Approximate values from a learned model for known or invented materials.

Formula; Space group; System; Functional; Remark; Result
TiAl2 deposited on β-Ga2O3(-201); -; -; ML-r2SCAN with HSE06 band edges; this method failed a lab check; electron barrier -0.30 eV
ordered Ga0.2In0.8Sb; Pa-3, No. 205; -; ML-HSEsol; -; estimated band gap 0.18 eV
BeGa4P4Se; Pmn21, No. 31; -; ML-HSE06; -; electronic permittivity 8.4
Li2Lu(CO3)2F; P-1, No. 2; -; ML-HSE06; -; estimated band gap 7.11 eV
C6H16Br4N2Pb; P21/c; -; ML-r2SCAN+rVV10; -; formation energy -0.38 eV per atom
HfPdPtZn; I-4m2; (103) surface; an ML model of the study of adsorption in HSE06 (starting from r2SCAN's structures); -; adsorption energy of S by HSE06 -2.10 eV
HfZrC (110) surface; F-43m, No. 216; -; ML-r²SCAN; -; surface energy 2.25 J/m²
TiTcN; C2, No. 5; -; ML-r²SCAN; -; shear modulus 134 GPa
PdGeAs; Pmn21; -; ML-r²SCAN; -; plasma frequency 4.34 eV
Na2MnRhF7; Imma, No. 74; -; ML-r²SCAN; -; hole mass 5.7 m_e
Sc24Si8Ge4Se9S3; Pm, No. 6; -; ML-r²SCAN; -; shear modulus 58 GPa
Ra6SnGe7P12; C2, No. 5; -; ML-r²SCAN; -; electronic permittivity by r2SCAN 9.5
Mg2V3C5; P2/m, No. 10; -; ML-r²SCAN; -; bulk modulus 174 GPa
ZrSnGe2Se6; Pc, No. 7; -; ML-r2SCAN+rVV10; -; bulk modulus 25.7 GPa
P4132 Ta3Al2C(100) on C2/c ZrMo2O8(001); -; -; ML-r2SCAN+rVV10 with HSE06 band edges; this method failed a lab check; electron barrier 0.43 eV
β-Ga1.75In0.25O3/β-Al1.25In0.5Ga0.25O3 interface grown on β-Al0.25Ga1.75O3(001); -; -; an ML model of a dielectric-dependent hybrid with spin–orbit coupling; this method failed a lab check; electron barrier from the first layer into the second 0.59 eV
Cd0.625Zn0.375Se/Ga0.5625In0.4375Sb interface grown on InAs(001); -; -; ML-HSE06 with spin–orbit coupling; this method failed a lab check; hole barrier from the first layer into the second -1.51 eV
Pu(O2)F2; C2/m, No. 12; -; ML-r2SCAN+rVV10; -; electron effective mass 14.2 electron masses
ZnSiPdRh3; Cmmm; (111) surface; ML-r²SCAN; -; surface energy 2.00 J/m²
Ra4BaO5 (02-21) surface; R-3m, No. 166; -; ML-r²SCAN; -; surface energy 0.47 J/m²
LaFeGe3 (100) surface; I4mm, No. 107; -; ML-r²SCAN; -; surface energy 0.98 J/m²
Eu(OH)2·H2O; P21/m, No. 11; -; ML-r²SCAN; -; bulk modulus 47.2 GPa
Sr2Ti17VPN27; C2/c; -; ML-r²SCAN; -; estimated band gap 0.00 eV
LiTaW2ON4; P-6c2; -; ML-r2SCANh; -; static dielectric constant 21.7